Gd1 O3 V1 in C2/c | ML-r2SCAN+U shifted to the HSE06 gap | efficiency of an ideal solar cell 0.5 μm thick by direct absorption 6.7 %
LaNbO4 in P-1 | ML-r2SCAN shifted to the HSE06 gap | efficiency of an ideal solar cell 0.5 μm thick by direct absorption 0.0 %
Ru1 Se4 Te1 in C2/m | ML-r2SCAN+rVV10 shifted to the HSE06 gap | efficiency of an ideal solar cell 0.5 μm thick by direct absorption 11.0 %
HfBr2 in P21/m | ML-r2SCAN+rVV10 shifted to the HSE06 gap | efficiency of an ideal solar cell 0.5 μm thick by direct absorption 19.2 %
Ge1 Ho1 O5 Tm1 in P-1 | ML-r2SCAN shifted to the HSE06 gap | efficiency of an ideal solar cell 0.5 μm thick by direct absorption 0.1 %
Cl10 Sn1 Ti6 in P1 | ML-r2SCAN+rVV10 shifted to the HSE06 gap | efficiency of an ideal solar cell 0.5 μm thick by direct absorption 26.6 %
Na4LiBr5 in R-3m | ML-r2SCAN+rVV10 shifted to the HSE06 gap | efficiency of an ideal solar cell 0.5 μm thick by direct absorption 0.0 %
Pa1 Rb2 Se6 Y2 in C2/m | ML-r2SCAN+rVV10 shifted to the HSE06 gap | efficiency of an ideal solar cell 0.5 μm thick by direct absorption 14.6 %
Ba5Pd5O14 in C2 | ML-r2SCAN+U shifted to the HSE06 gap | efficiency of an ideal solar cell 0.5 μm thick by direct absorption 10.4 %
Ag1 As1 O6 W1 in P-31c | ML-r2SCAN shifted to the HSE06 gap | efficiency of an ideal solar cell 0.5 μm thick by direct absorption 15.8 %
Cd1 Cl2 F9 Tl1 in C2/c | ML-r2SCAN+rVV10 shifted to the HSE06 gap | efficiency of an ideal solar cell 0.5 μm thick by direct absorption 0.0 %
Ag1 As2 In3 Te2 in C2 | ML-r2SCAN+rVV10 shifted to the HSE06 gap | efficiency of an ideal solar cell 0.5 μm thick by direct absorption 16.4 %
La4 N2 S2 Te1 in C2/m | ML-r2SCAN+rVV10 shifted to the HSE06 gap | efficiency of an ideal solar cell 0.5 μm thick by direct absorption 19.4 %
Nb1 Rb4 Se10 Zr1 in P-3m1 | ML-r2SCAN+rVV10 shifted to the HSE06 gap | efficiency of an ideal solar cell 0.5 μm thick by direct absorption 27.0 %
Al1 As1 Ca1 Cd1 S2 in R3m | ML-r2SCAN+rVV10 shifted to the HSE06 gap | efficiency of an ideal solar cell 0.5 μm thick by direct absorption 13.5 %
C₈H₇CaF₃N₄O₄S in Cc | ML-r2SCAN+rVV10 shifted to the HSE06 gap | efficiency of an ideal solar cell 0.5 μm thick by direct absorption 0.0 %
Ti2H8NS5P in P21/c | ML-r2SCAN+rVV10 shifted to the HSE06 gap | efficiency of an ideal solar cell 0.5 μm thick by direct absorption 12.0 %
Ac2 Mo4 O15 in P2₁/c | ML-r2SCAN shifted to the HSE06 gap | efficiency of an ideal solar cell 0.5 μm thick by direct absorption 0.0 %
Sr24Sc14GeBi28As4 in P1 | ML-r2SCAN+rVV10 shifted to the HSE06 gap | efficiency of an ideal solar cell 0.5 μm thick by direct absorption 21.9 %
Ca2 Ge1 N4 Si1 in I-4 | ML-r2SCAN shifted to the HSE06 gap | efficiency of an ideal solar cell 0.5 μm thick by direct absorption 0.0 %
Ba3 P4 in Fdd2 | ML-r2SCAN+rVV10 shifted to the HSE06 gap | efficiency of an ideal solar cell 0.5 μm thick by direct absorption 25.5 %
Br1 Cs1 Fr1 H1 in R-3m | ML-r2SCAN+rVV10 shifted to the HSE06 gap | efficiency of an ideal solar cell 0.5 μm thick by direct absorption 0.0 %
LiInF4 in C2/c | ML-r2SCAN shifted to the HSE06 gap | efficiency of an ideal solar cell 0.5 μm thick by direct absorption 0.0 %
Cd1 I4 Sr1 in C2/m | ML-r2SCAN shifted to the HSE06 gap + spin-orbit coupling | efficiency of an ideal solar cell 0.5 μm thick by direct absorption 2.8 %
Cl6 Pb1 Rb2 Sn1 in P2₁/c | ML-r2SCAN+rVV10 shifted to the HSE06 gap | efficiency of an ideal solar cell 0.5 μm thick by direct absorption 9.4 %
N8 Sb2 Sn3 Zn3 in Cc | ML-r2SCAN shifted to the HSE06 gap | efficiency of an ideal solar cell 0.5 μm thick by direct absorption 25.2 %
RaCr3MoP12O39 in P21/c | ML-r2SCAN+U shifted to the HSE06 gap | efficiency of an ideal solar cell 0.5 μm thick by direct absorption 3.5 %
B1 In5 O9 in Cmc2₁ | ML-r2SCAN shifted to the HSE06 gap | efficiency of an ideal solar cell 0.5 μm thick by direct absorption 1.6 %
Cl6 Po1 Rb2 in Fm-3m | ML-r2SCAN+rVV10 shifted to the HSE06 gap | efficiency of an ideal solar cell 0.5 μm thick by direct absorption 0.0 %
NaVO₃ (sodium metavanadate) in R3c | ML-r2SCAN shifted to the HSE06 gap | efficiency of an ideal solar cell 0.5 μm thick by direct absorption 0.5 %
Na3La2CeTe6 in C2/m | ML-r2SCAN+rVV10 shifted to the HSE06 gap | efficiency of an ideal solar cell 0.5 μm thick by direct absorption 4.1 %
Bi1 K3 O8 V2 in Cc | ML-r2SCAN shifted to the HSE06 gap + spin-orbit coupling | efficiency of an ideal solar cell 0.5 μm thick by direct absorption 0.0 %